Compound  Theory  Interface dipole Δ [eV]
P21/m TiS3(10-1) on P-4m2 InGaSb2(100) [zincblende (110)]  ML-r2SCAN+rVV10  0.5
I4/mcm CuAl2(110) on R-3m Bi2Se3(0001)  ML-r2SCAN+rVV10  -0.3
I4/m Ba2CaWO6(101) on Imma Ca3GeO(121)  ML-r2SCAN+rVV10  -1.6
Al₂O₃(011̄2) (R3̄c)/Li₂O(111) (Fm3̄m), fit 2  ML-r2SCAN+rVV10  2.3